A fitted model's guesses.

We ran ML-r²SCAN+rVV10 on CsRbAgSbCl6 (P4/nmm) and found that its E_coh with spin-orbit coupling is 3.0 eV atom⁻¹.
We ran ML-DFT-r2SCAN on NiPt3Y (Pnma) and found that its E_coh with spin-orbit coupling is 5.6 eV atom⁻¹.
When Hf3ScZnSn4Pt3 (P3m1) is calculated with ML-DFT-r2SCAN, the E_coh with spin-orbit coupling is 5.1 eV atom⁻¹.
We ran ML-DFT-r2SCAN on Ti2CrB6 (P6/mmm) and found that its E_coh with spin-orbit coupling is 6.4 eV atom⁻¹.
We ran ML-DFT-r2SCAN on Hg5Ru6Ga (P2/m) and found that its E_coh with spin-orbit coupling is 3.3 eV atom⁻¹.
When KTa3Pb3 (Pmmn) is calculated with ML-DFT-r2SCAN, the E_coh with spin-orbit coupling is 4.2 eV atom⁻¹.
When SrAgBiTe3 (Pc) is calculated with ML-r²SCAN+rVV10, the E_coh with spin-orbit coupling is 3.0 eV atom⁻¹.
We ran ML-DFT-r2SCAN on Ca3V2Cd12Pt22Rh4 (F-43m) and found that its E_coh with spin-orbit coupling is 4.2 eV atom⁻¹.
When La2Pd4ZnSn (I4mm) is calculated with ML-DFT-r2SCAN, the E_coh with spin-orbit coupling is 4.4 eV atom⁻¹.
We ran ML-DFT-r2SCAN on Mg3Rh3GaGe2 (P-62m) and found that its E_coh with spin-orbit coupling is 4.0 eV atom⁻¹.
When RbHf2(AsO4)3 (R-3c) is calculated with ML-DFT-r2SCAN, the E_coh with spin-orbit coupling is 5.4 eV atom⁻¹.
We ran ML-r²SCAN+rVV10 on LiAgIn2Se4 (I-4) and found that its E_coh with spin-orbit coupling is 3.3 eV atom⁻¹.